Formula	Symmetry	System	Method	Remark	Donor ionization energy (+/0) [eV]
kesterite AgCuZnSnSe₄	-	Mg replacing Cu (Mg_Cu)	ML-r²SCAN+rVV10 with HSE06 band edges	further charges may be stable	0.00
Ag2VO2(AsO4)	P-1	W on V's site	ML-HSE06	further charges may be stable	0.84
monoclinic AuAsO₄	C2/c	Cl replacing O (Cl_O)	ML-HSE06	further charges may be stable	1.71
rhombohedral Si₃Ag₁₀C₂O₁₅	R3	Cl replacing O (Cl_O)	ML-r²SCAN with HSE06 band edges	further charges may be stable	0.31
rhombohedral CuBGaO₄	R3m	Cl replacing O (Cl_O)	ML-HSE06	further charges may be stable	1.13
GaIn3N4	Pmn21	N vacancy	ML-HSE06	further charges may be stable	0.00
BaTiF6	R-3m	O on F's site	ML-r²SCAN with HSE06 band edges	further charges may be stable	4.91
tetragonal thorium oxyselenide	P4/nmm	F replacing Se (F_Se)	ML-HSE06	further charges may be stable	0.00
cubic ordered Hg₀.₁₂₅Cd₀.₈₇₅Te	F-43m	Er replacing Hg (Er_Hg)	ML-HSE06	further charges may be stable; 4f levels left out	0.00
cubic polonium dioxide	Fm-3m	Cu interstitial (Cuᵢ)	ML-HSE06	further charges may be stable	0.00
monoclinic silver sulfite	P2₁/c	F replacing O (F_O)	ML-r²SCAN with HSE06 band edges	further charges may be stable	1.81
monoclinic arsenic tritelluride	C2/m	Te-on-As antisite defect (Te_As)	ML-HSE06	further charges may be stable	0.14
hexagonal Ca₂ZnP₂	P6₃/mmc	O replacing P (O_P)	ML-HSE06	further charges may be stable	0.41
cubic ordered Mg₀.₇₅Hg₀.₂₅Te	P-43m	F replacing Te (F_Te)	ML-HSE06	further charges may be stable	0.45
tetragonal Cu₂InGaS₄	I-4	Zn replacing In (Zn_In)	ML-r²SCAN with HSE06 band edges	further charges may be stable	1.72
Ag2O	Pn-3m	interstitial Li	ML-HSE06	further charges may be stable	0.11
cubic perovskite cesium magnesium fluoride	-	S replacing F (S_F)	ML-r²SCAN with HSE06 band edges	further charges may be stable	6.26
monoclinic Al₃POS₃	Cm	Cr replacing Al (Cr_Al)	ML-r²SCAN with HSE06 band edges	further charges may be stable	2.28
monoclinic Ca₃Al₂P₄	C2/c	Pd replacing Al (Pd_Al)	ML-HSE06	further charges may be stable	1.57
triclinic yttrium(III) sulfide	P-1	F replacing S (F_S)	ML-DD-RSH-CAM	further charges may be stable	0.16
Cs2HgPo	Fm-3m	Ta on Po's site	ML-r²SCAN+rVV10 with HSE06 band edges	further charges may be stable	1.13
monoclinic zirconium triselenide	P2₁/m	F replacing Se (F_Se)	ML-HSE06	further charges may be stable	0.02
orthorhombic Ca₂PdO₄	Pbam	Cl replacing O (Cl_O)	ML-r²SCAN with HSE06 band edges	further charges may be stable	1.10
orthorhombic antiperovskite Sr₃SiO	-	B replacing Si (B_Si)	ML-r²SCAN+rVV10 with HSE06 band edges	further charges may be stable	0.64